Surrogate-model predictions

Task: estimate the ML-estimated r2SCAN+rVV10 result for Fm-3m SrO(100) on C2/m As2Te3(201).
Answer: work of separation 0.36 J/m²

Q: What does ML-estimated r2SCAN+rVV10 give for TlBiTe₂(011̄2) (R3̄m) covered by CaGeN₂(100) (I4̄2d)?
A: The work of separation is 1.14 J/m².